Surrogate-model predictions

## wurtzite gallium nitride, Zn$_{Ga}$–Ta$_{Ga}$ center
ML-HSE06 results
binding energy (positive if they attract) (Ta_Ga(+2) + Zn_Ga(-1) → Ta_Ga–Zn_Ga(+1)): 1.08 eV

## cadmium telluride (CdTe) [F$\bar{4}$3m], Y–vacancy pair moving on the Cd sublattice, zinc-blende, -1 charge state
ML-r²SCAN results
migration barrier: 1.25 eV

## zinc blende GeSi, K$_{i}$–C$_{i}$ center, long-range-ordered alloy
ML-predicted HSE06 results
binding energy (positive if they attract) (C_i(-2) + K_i(+1) → C_i–K_i(-1)): 1.3 eV

## alpha-quartz germanium dioxide [P3$_1$21], P$_{O}$–Al$_{Ge}$ center
ML-predicted HSE06 results
remark: shallow levels aren't counted
transition level above valence band (-1/-2): 4.58 eV

## 4H-silicon carbide [P6$_3$mc], Mg$_{Si}$–Au$_{Si}$ center
ML-HSE06 results
binding energy (positive if they attract) (Au_Si(0) + Mg_Si(+1) → Au_Si–Mg_Si(+1)): 0.44 eV

## zincite (zinc oxide), V$_{O}$–Mn$_{Zn}$ center
ML-HSE06 results
binding energy (positive if they attract) (Fermi level at the valence band's top): -0.88 eV

## beryllium oxide (BeO) [P6$_3$mc], Fe–vacancy pair moving on the Be sublattice, wurtzite, -2 charge state
surrogate HSE06 results
migration barrier: 2.16 eV

## gallium arsenide (GaAs) [F$\bar{4}$3m], Re–vacancy pair moving on the Ga sublattice, zinc-blende, +1 charge state
estimated HSE06 results
migration barrier: 2.44 eV

## diamond-cubic germanium [Fd$\bar{3}$m], Cl$_{Ge}$–C$_{Ge}$ center
ML-predicted HSE06 results
binding energy (positive if they attract) (Fermi level at the valence band's top): 0.56 eV

## rutile titanium dioxide [P4$_2$/mnm], V$_{O}$–S$_{O}$ center
ML-estimated HSE06 results
binding energy (positive if they attract) (S_O(+6) + v_O(+2) → S_O–v_O(+8)): 0.08 eV

## bixbyite scandium oxide, Ta$_{Sc}$–C$_{O}$ center
estimated HSE06 results
remark: shallow levels aren't counted
transition level below conduction band (+4/+3): 3.39 eV

## diamond cubic silicon, vanadium interstitial defect paired with an O interstitial defect
estimated HSE06 results
binding energy (positive if they attract) (O_i(0) + vanadium_i(+2) → O_i–vanadium_i(+2)): 0.58 eV

## CuAu-I ordered As$_2$GaIn, Nb$_{In}$–Lu$_{Ga}$ center, long-range-ordered alloy
ML-estimated HSE06 results
binding energy (positive if they attract) (Fermi level at mid-gap): 0.13 eV

## α-quartz silica [P3$_2$21], N$_{i}$–Hf$_{Si}$ center
ML-estimated HSE06 results
binding energy (positive if they attract) (between neutral defects): 0.42 eV

## monoclinic hafnium oxide, N$_{i}$–Li$_{i}$ center
ML-estimated HSE06 results
binding energy (positive if they attract) (Li_i(+1) + N_i(+1) → Li_i–N_i(+2)): 0.04 eV

## HfSiO4 [I41/amd], Sb on Si's site next to interstitial H
ML-estimated HSE06 results
binding energy (positive if they attract) (Sb_Si(+1) + H_i(+1) → Sb_Si–H_i(+2)): -0.34 eV

## tetragonal tin monoxide, N$_{i}$–Sb$_{Sn}$ center
ML-HSE06 results
binding energy (positive if they attract) (Fermi level at mid-gap): 0.45 eV

## SnO2 [P42/mnm], Cr migration by the interstitial mechanism, rutile, charge +1
ML-predicted r²SCAN results
migration barrier: 0.4 eV

## HZO (HfZrO$_4$) [Pc], Co$_{i}$–F$_{O}$ center, long-range-ordered alloy
ML-estimated HSE06 results
binding energy (positive if they attract) (F_O(+1) + Co_i(+2) → F_O–Co_i(+3)): -0.32 eV

## zinc-blende ZnSe [F-43m], Nb on Zn's site next to Sn on Zn's site
ML-predicted HSE06 results
binding energy (positive if they attract) (Nb_Zn(+1) + Sn_Zn(0) → Nb_Zn–Sn_Zn(+1)): 0.3 eV

## cubic zinc sulfide, F$_{i}$–V$_{Zn}$ center
estimated HSE06 results
binding energy (positive if they attract) (v_Zn(0) + F_i(+1) → v_Zn–F_i(+1)): 1.49 eV

## zinc-blende AlAs [F-43m], Ge on Al's site next to Te on As's site
surrogate HSE06 results
binding energy (positive if they attract) (Ge_Al(+1) + Te_As(+1) → Ge_Al–Te_As(+2)): -0.49 eV

## aluminum nitride (AlN) [P6$_3$mc], diffusion of interstitial Se, wurtzite, neutral
ML-estimated HSE06 results
migration barrier: 1.34 eV

## GaP [F-43m], vanadium migration by the interstitial mechanism, zinc-blende, charge +2
surrogate r²SCAN results
migration barrier: 1.45 eV